Rough figures, taken from calculations and perturbed at random.

Result for As on the N site in 2H-aluminum nitride (remark: As_N can rearrange into a lower defect; at or just beyond a band edge in HSE06), approximate HSE06 hybrid DFT level, (0/-) level relative to the valence band maximum: about 5.7 eV.
Checked the approximate r2SCAN meta-GGA (0/2-) level relative to the valence band maximum for interstitial H next to interstitial H in beta-Si3N4 (P63/m) and got about 4.49 eV.
The predicted (+/0) level relative to the valence band maximum for a complex of F in an interstitial position and Ge on the Si site in alpha-quartz silica (P3_221, No. 154) (remark: Ge_Si–F_i(+1) can rearrange into a lower defect; Ge_Si–F_i can rearrange into a lower defect), using approximate HSE06 hybrid DFT, is about 0.95 eV.
For a complex of Zn on the Ga site and Be on the Ga site in wurtzite gallium nitride, approximate HSE06 hybrid DFT gives the (-/2-) level relative to the valence band maximum as about 1.1 eV.
The approximate HSE06 hybrid DFT result for the (-/2-) level relative to the valence band maximum of C on N's site next to N on O's site in Si2N2O (Cmc21) is 2.92 eV.
The value we adopt for the approximate HSE06 hybrid DFT (3+/2+) level relative to the valence band maximum of Ga on Zr's site next to N on O's site in monoclinic ZrO2 (P21/c) is 1.48 eV.
Here the (2-/4-) level relative to the valence band maximum for a complex of Ta on the Hf site and Si on the Hf site in o-hafnium oxide (Pca2_1, No. 29) (remark: some electrons of Si_Hf–Ta_Hf(-4) may be the host's own; the host may rearrange around Si_Hf–Ta_Hf(-4)) is given by approximate r2SCAN meta-GGA as 4.74 eV.
